Learned estimates of DFT results for possibly hypothetical materials (not first-principles results):

| Crystal | Space group | System | Method | Remark | Result |
|---|---|---|---|---|---|
| PbI2 monolayer contacted by Ta(110) | - | - | ML-r²SCAN+rVV10 | - | unrelaxed W_sep 2.30 J/m^2 |
| cubic HfZr3Mn2Si4 | Fd-3m, No. 227 | - | ML-r²SCAN | - | estimated band-gap energy 0.00 eV |
| amorphous arsenic-antimony-tellurium-sulfur (3 at.% As, 31 at.% Sb, 25 at.% Te and 41 at.% S) | - | - | an ML model of a learned potential | - | volumetric mass density 4.74 g cm⁻³ |
| hexagonal yttrium | P6_3/mmc, No. 194 | dilute Ni impurity | ML-r²SCAN | - | enthalpy of dissolution of the solute from its elemental form 0.48 eV |
| orthorhombic K2RbTaSb2O9 | P222, No. 16 | - | ML-r²SCAN+U and HSE06 | - | optical dielectric constant 3.43 |
| amorphous Fe74B10Zr16 | - | - | ML-r²SCAN | a learned potential made the glass | volumetric mass density 7.31 g cm⁻³ |
| rhombohedral SnBr6Te | R3m, No. 160 | (0001)-oriented surface | ML-RPBE | - | H adsorption energy (RPBE) 0.77 eV |
| tetragonal Th2SiS | I4_1/amd, No. 141 | - | ML-GGA-PBEsol | - | formation energy -1.29 eV per atom |
| Hf3Ir on amorphous ZrO2 | - | - | ML-r²SCAN | a learned potential made the glass; this method failed a lab check | Φ_m,eff 3.65 eV |
| GaN–In0.0625Al0.3125Ga0.625N heterointerface grown on AlN(10−10) | - | - | ML-HSE06 with spin–orbit coupling | this method failed a lab check | valence band lineup (GaN measured from In0.0625Al0.3125Ga0.625N) 0.14 eV |
| monoclinic RaMn2O(AsO4)2 | C2, No. 5 | - | ML-r²SCAN+U and HSE06 | - | optical dielectric constant 3.38 |
| Pb(111) in contact with WO3(010) | - | - | ML-r²SCAN+rVV10 with HSE06 band edges | - | φ_Bn 0.09 eV |
| AgCd2InSe4 | I-42m | Co on In's site | ML-HSE | further charges may be stable | (−/0) level relative to the valence band maximum 0.23 eV |
| amorphous SiO2/HfO2 interface modified by an oxide layer of 50 at.% Lu and 50 at.% Sc on a cation basis | - | - | ML-r²SCAN | a learned potential made the glass; this method failed a lab check; the HfO2 is largely crystalline | threshold voltage shift -0.188 V |
| tetragonal CsSr2Nb3O10 | P4/mmm, No. 123 | neutral Vac_O, in the oxygen-rich limit | ML-r²SCAN | - | energy of formation 4.11 eV |
| film of NbIr3(110) (Pm-3m) on K2S(111) (Fm-3m) | - | - | ML-r²SCAN+rVV10 with HSE06 band edges | this method failed a lab check | φ_Bn 0.17 eV |
| Ir(001) in contact with HfSiO4(100) | - | - | ML-r²SCAN+rVV10 | this method failed a lab check | work of separation W_sep 1.31 J/m^2 |
| amorphous La19.6Si16.8Al4.5O37.8N21.3 | - | - | an ML model of a learned potential | - | volumetric mass density 4.83 g cm⁻³ |
| PtOF2 | Cmmm | - | ML-r²SCAN+rVV10 | - | K_0 83 GPa |
| ThMg2Ni9 | R-3m | (02-21) surface | ML-RPBE | - | OH adsorption energy using the revised PBE functional of Hammer, Hansen and Nørskov -1.32 eV |
| orthorhombic SmYGe4 | Cmmm, No. 65 | (001)-oriented surface | ML-r²SCAN | - | surface energy per unit area 0.83 J/m^2 |
| triclinic Bi2Si2O7 | P-1, No. 2 | (016)-oriented surface | ML-r²SCAN+rVV10 | - | surface energy per unit area 0.75 J/m^2 |
| monoclinic Sr5Ru2N6 | C2/c, No. 15 | (010)-oriented surface | ML-r²SCAN | - | surface energy per unit area 0.78 J/m^2 |
| P212121 BaSiO3(001) on P42/ncm AuI(001) | - | - | ML-r²SCAN+rVV10 with HSE06 band edges | - | valence band lineup (BaSiO3 measured from AuI) -1.52 eV |
| tetragonal MgBeTe2 | I-42d, No. 122 | (101)-oriented surface, from the bulk band edges | ML-r²SCAN | - | E_vac − E_VBM 5.91 eV |
| scheelite-type neodymium(III) arsenate | - | - | ML-r²SCAN | - | optical dielectric constant 3.71 |
| AcO(NO3) | P-62c | (0001) surface | ML-r²SCAN | - | surface energy per unit area 0.40 J/m^2 |
| Na4TlY3O8 | P21 | - | ML-r²SCAN | - | shear modulus G 48.7 GPa |
| Ba5Ti6MnIn2Sb3 | P-62m | - | ML-r²SCAN | - | estimated band-gap energy 0.00 eV |
| trigonal Rb3BrCl2 | P-3m1, No. 164 | (10-12)-oriented surface | ML-r²SCAN+rVV10 | - | E_vac − E_VBM 5.95 eV |
| tetragonal La15Ru3N19 | I4mm, No. 107 | - | ML-r²SCAN+rVV10 | - | shear modulus G 64 GPa |
| orthorhombic LiP4N7 | Pmn2_1, No. 31 | neutral Vac_N, in the nitrogen-rich limit | ML-r²SCAN | - | energy of formation 3.01 eV |